Properties predicted by machine learning for materials that may not exist.

[ML-r2SCAN] Ga₃Yb [Pm3̄m], neutral Yb vacancy, ytterbium-rich environment: defect formation energy = 2.58 eV
[ML-r2SCAN] Cs3Rb2O10 [Cmmm], neutral O vacancy, O-rich: defect formation energy = 0.23 eV
[ML-r2SCAN+rVV10] HgK₂Te [Fm3̄m], neutral Hg vacancy, mercury-rich environment: defect formation energy = 0.72 eV
[ML-r2SCAN] Sc2Fe6GeP8 [P2/m], neutral P vacancy, P-rich: defect formation energy = 1.97 eV
[ML-r2SCAN] Bi₂Sr₂O₂Se₃ [C2/m], neutral Sr vacancy, strontium-rich environment: defect formation energy = 6.97 eV
[ML-r2SCAN] Co₃SbBi [Pm3̄m], neutral Sb vacancy, antimony-rich environment: defect formation energy = 2.03 eV
[ML-r2SCAN] CuGa₂Nb [R3̄m], neutral Cu vacancy, copper-rich environment: defect formation energy = 0.56 eV
[ML-r2SCAN] Ta₃Gd₁₂PO₂₈ [C2/m], neutral O vacancy, oxygen-rich environment: defect formation energy = 5.32 eV
[ML-r2SCAN] Ti7Ce2N9 [Fm-3m], neutral N vacancy, N-rich: defect formation energy = 2.70 eV
[ML-r2SCAN] TaCu₃O₄ [I4̄2m], neutral Cu vacancy, copper-rich environment: defect formation energy = -0.39 eV
[ML-r2SCAN] Zr₇PbO₁₆ [P1], neutral O vacancy, oxygen-rich environment: defect formation energy = 2.15 eV
[ML-r2SCAN] Y3Al5In10SiNi2 [P4/mmm], neutral Y vacancy, Y-rich: defect formation energy = 2.09 eV
[ML-r2SCAN+rVV10] Ni₃WP₄ [P1̄], neutral Ni vacancy, nickel-rich environment: defect formation energy = 1.54 eV
[ML-r2SCAN+rVV10] RuSeS [R3m], neutral Ru vacancy, ruthenium-rich environment: defect formation energy = 2.54 eV
[ML-r2SCAN] Na₄VO₄(OH)₃·2H₂O [P1̄], neutral Na vacancy, sodium-rich environment: defect formation energy = 4.93 eV
[ML-r2SCAN] Zn₂IrSr [Cmcm], neutral Sr vacancy, strontium-rich environment: defect formation energy = 2.70 eV
[ML-r2SCAN+rVV10] AgYSr₂S₄ [P2/m], neutral Y vacancy, yttrium-rich environment: defect formation energy = 8.57 eV
[ML-r2SCAN+rVV10] RhCa₄ [Cmce], neutral Ca vacancy, calcium-rich environment: defect formation energy = 1.54 eV
[ML-r2SCAN] Ir₃TiY₂ [Immm], neutral Ir vacancy, iridium-rich environment: defect formation energy = 2.05 eV
[ML-r2SCAN] Co₃La₂ [P3̄m1], neutral La vacancy, lanthanum-rich environment: defect formation energy = 2.02 eV
[ML-r2SCAN] Al₁₀PdSr₃O₂₀ [C2/m], neutral Sr vacancy, strontium-rich environment: defect formation energy = 9.94 eV
[ML-r2SCAN] Ru₂AuYO₆ [P1], neutral O vacancy, oxygen-rich environment: defect formation energy = 3.32 eV
[ML-r2SCAN] NiZrWN4 [Cmcm], neutral Ni vacancy, Ni-rich: defect formation energy = 2.25 eV
[ML-r2SCAN] GaInBa₂N [P2₁/m], neutral N vacancy, nitrogen-rich environment: defect formation energy = 1.26 eV